Provenance: each value below was estimated by a machine-learned model emulating the named method, and none was calculated or measured. Some random noise has been added.

The entry for the S interstitial at the buried interface of ZrMo2-covered Si(110) (remark: an idealized interface) records the estimated r2SCAN bulk-to-interface transfer energy (dopant energy at the best interface site minus that in the semiconductor) as about -2.59 eV.
The table lists the estimated HSE06 defect binding energy (pair and separate parts all uncharged, positive means bound) for an interstitial F atom and Sb on the Zr sublattice in adjacent positions in the ZrO2 lattice as 4.0 eV.
The estimated HSE06 prediction for the cumulative binding energy of the SeTe2V cluster in germanium (remark: all defects neutral) is 6.89 eV.
With exchange and correlation described by estimated HSE06, the binding energy (energy released when two neutral defects form a neutral pair) for a defect pair in Si with a single Cr atom replacing Si next to one Li atom in an interstitial position is 1.1 eV.
The estimated HSE06 prediction for the binding energy (separated minus paired, all defects neutral) of B on the Si sublattice as a nearest neighbour of Au substituting for Ge in SiGe (F-43m) is 0.4 eV.
Estimated HSE06 | the first-neighbour pair formed by the Sc interstitial and substitutional Mn on the Cd site in zinc-blende CdTe | binding energy (neutral pair relative to its separate neutral parts, positive if bound) | 1.89 eV
We consider an extra Ag atom between lattice sites at the interface that Si(110) forms with CuS2 (relaxed from COD 9000742) (remark: an idealized interface), for which the estimated r2SCAN interfacial segregation energy (energy at the preferred interface site, taking the semiconductor interior as zero) is -1.9 eV.
Q: What is the estimated HSE06 defect-pair binding energy for the Sr_In substitutional defect and a single Pd interstitial in adjacent positions in the In0.5Ga0.5As, with In and Ga in alternate (001) planes (the real alloy is mostly random) lattice (remark: all defects neutral)? A: about 1.22 eV.
The table lists the estimated r2SCAN+rVV10 separation energy per unit area (after relaxation, impurity kept on the side that minimizes the energy) for the Ru(0001)/lithium niobate-type LiTaO3(10-10) interface after the addition of H at a coverage of 0.21 ML (remark: this method failed a lab check: a work of adhesion's change between two substrates) as 1.06 J/m².
The entry for a defect pair in bixbyite Sc2O3 with an interstitial Ta atom next to one Cl atom in place of a host O atom records the estimated HSE06 binding energy (neutral pair relative to its separate neutral parts, positive if bound) as -0.8 eV.
For substitutional N on the Si site placed at the Tl-on-SiGe(110) interface (remark: an idealized interface), the minimum segregation energy (interface minus semiconductor interior, at the most favourable site) at the estimated r2SCAN level of theory is -1.64 eV.
